Estimates, from a fitted model

For each compound: ML-estimated elastic stiffness constant C12 [GPa]; ML-estimated formation enthalpy [eV/atom]; ML-estimated Debye temperature θ_D [K]
K₃Pr₂Br₉: 12.1, -2.18, 151
PbMg0.22Nb0.78O3: 72, -2.29, 328
BaCd₃F₈ (#225): 54, -2.87, 296
Au₀.₀₃Ru₀.₉₇ (#194): 186, 0.03, 526
Ga2Os (I4/mmm): 102, -0.25, 412
Sr₀.₉₄Ca₀.₀₆Cl₂: 18.9, -2.87, 241
Sc5GeP2 (I4/mcm): 53, -1.25, 435